Machine-learned estimates follow: all values approximate what the named method would give, and none is a calculation or measurement. Some random noise has been added.

Based on surrogate r2SCAN+rVV10, the relaxed film-substrate work of separation for Sb(0001)/CoSi2(110) (fluorite structure) with Mg at a dose of 4.2e14 cm^-2 between film and substrate (remark: this method has passed no lab check, and failed one on pairs that react) is estimated at 1.1 J/m2.
Question: For the PtTe2/Si(110) interface with one Fe atom in an interstitial position (remark: an idealized interface), what is the interface segregation energy in surrogate r2SCAN? Answer: about -1.43 eV.
Surrogate HSE06 neutral binding energy (referenced to the two isolated neutral defects, positive if pairing is favoured) for θ-Al2O3 containing substitutional S on the O site and an extra W atom between lattice sites as nearest neighbours: -0.2 eV.
Our surrogate r2SCAN estimate of the bulk-to-interface segregation energy for a single Fe interstitial sitting between the Zr5Ge3 film and the Si(001) surface (remark: an idealized interface) is about -2.06 eV.
Modelling the Co(0001)/TaN-ended Ta2N(-12-11) (ε-Fe2N structure) interface after the addition of O at an areal density of 4.9 nm^-2 (remark: this method has passed no lab check, and failed one on pairs that react) with surrogate r2SCAN+rVV10, one finds that the relaxed separation work (lower of the values for leaving the impurity on the film or on the substrate) is 2.2 J/m².
Within the surrogate HSE06 approximation, the neutral complex binding energy for the nearest-neighbour configuration of the Te-on-O substitution and F substituting for O in SnO2 (P42/mnm) takes the value 0.03 eV.
Surrogate HSE06 predicts the defect-defect binding energy for a defect pair in zinc-blende CdTe with interstitial Cr next to the Bi_Cd substitutional defect (remark: all defects neutral) to be 1.4 eV.
With the surrogate r2SCAN functional, the dopant segregation energy (positive if the dopant prefers the semiconductor interior to every interface site) for a single S atom replacing Si at the SiGe(001) face beneath a layer of Ti5Si3 (Mn5Si3 type) (remark: an idealized interface) works out to -3.53 eV.
Our surrogate r2SCAN+rVV10 estimate of the impurity-modified work of separation for W(110) deposited over 7.6e14 atoms/cm² of Si on CaZrO3(001) (orthorhombic perovskite structure) (remark: this method failed a lab check: a work of adhesion's change between two substrates) is 1.8 J/m².
For the interfacial work of separation for Cr(110) on bixbyite-type Y2O3(110) with S at an areal density of 5.1 nm^-2 where the two meet (remark: this method failed a lab check: a work of adhesion's change between two substrates), the surrogate r2SCAN+rVV10 value is about 0.6 J/m².
Using surrogate r2SCAN, we find that the segregation energy per atom (most stable interface position minus a position inside the semiconductor) for the H interstitial at the plane of contact between CaSi and Si(110) (remark: an idealized interface) is -1.3 eV.
At the surrogate HSE06 level, the binding energy (energy released when two neutral defects form a neutral pair) for a single Sc atom replacing Ge and the Zr_i defect side by side in SiGe, ordered as zinc blende (the real alloy is random) is 2.04 eV.
Surrogate r2SCAN puts the dopant segregation energy (positive if the dopant prefers the semiconductor interior to every interface site) for the amorphous Al2O3/Si(001) heterointerface hosting interstitial Au (remark: an idealized interface; a learned potential made the glass) at -1.24 eV.
The surrogate HSE06 functional places the pair dissociation energy (energy needed to split the neutral pair into isolated neutral defects) for a defect pair in ZrO2 with Sc substituting for Zr next to a single Zn interstitial at 4.8 eV.
Density functional theory with surrogate r2SCAN puts the segregation energy (minimum dopant energy over interface sites minus its energy within the semiconductor) for As on a host lattice site at the buried interface of SrSi-covered SiGe(110) (remark: an idealized interface) at about -1.5 eV.
Surrogate HSE06 puts the neutral-pair binding energy (positive when the pair is more stable than its separate neutral parts) for a single N interstitial and an interstitial C atom in adjacent positions in the 3C-SiC lattice at 2.2 eV.
Going by surrogate HSE06, the defect-pair binding energy for Cl substituting for As in the first coordination shell of H at an interstitial site in AlAs (remark: all defects neutral) should be about 2.2 eV.
Going by surrogate r2SCAN, the interface segregation energy (referenced to the dopant inside the semiconductor, negative if the best interface site attracts it) for interstitial W at the junction of CoSi (FeSi type) and Si(110) (remark: an idealized interface) should be -3.55 eV.
